Surrogate-model predictions

crystal	method	remark	ideal work of separation [J/m2]
hexagonal Ti3Se4 (10-10) on cubic LiZn (111)	ML-estimated r2SCAN+rVV10	-	1.22
hexagonal SrPd5 (0001) on tetragonal MgH2 (101)	ML-estimated r2SCAN+rVV10	this method failed a lab check: work of separation	2.82
cubic Ir (111) on cubic Ar (100)	ML-estimated r2SCAN+rVV10	this method failed a lab check: work of separation	0.25
orthorhombic ScSi (010) on tetragonal Th2N2Te (103)	ML-estimated r2SCAN+rVV10	this method failed a lab check: work of separation	1.3
α-Al (110) on trigonal TiSe2 (0001)	ML-estimated r2SCAN+rVV10	-	0.87
Fddd TiSi2(010) on Pm-3m CsCl(100)	ML-estimated r2SCAN+rVV10	this method failed a lab check: work of separation	0.63
antiferroelectric PbZrO3 (001) on cubic SnF3 (100)	ML-estimated r2SCAN+rVV10	-	0.99
cubic ZnTe (110) on hexagonal InN (11-20)	ML-estimated r2SCAN+rVV10	-	0.95
Hf (0001)/ZnAl2O4 (001)	ML-estimated r2SCAN+rVV10	this method failed a lab check: a work of adhesion's change between two substrates	1.7
Pm-3n V3Si(110) on Fm-3m SrF2(110)	ML-estimated r2SCAN+rVV10	this method failed a lab check: work of separation	1
hexagonal Pt2Si3 (0001) on cubic AlAs (110)	ML-estimated r2SCAN+rVV10	this method failed a lab check: work of separation	1.26
monoclinic Ca3V2O8 (100) on B1 LiF (100)	ML-estimated r2SCAN+rVV10	-	0.54
P4/mbm Nb3B2(100) on Imma BaAg2(011)	ML-estimated r2SCAN+rVV10	-	2
cubic ScPt3 (111) on hexagonal Nb2AlC (0001)	ML-estimated r2SCAN+rVV10	-	5.12
cubic ZrRh3 (110) on antifluorite Na2O (110)	ML-estimated r2SCAN+rVV10	this method failed a lab check: work of separation	2.7
Ce (001)/TiO2-ended BaTiO3 (001)	ML-estimated r2SCAN+rVV10	this method failed a lab check: a work of adhesion's change between two substrates	2.84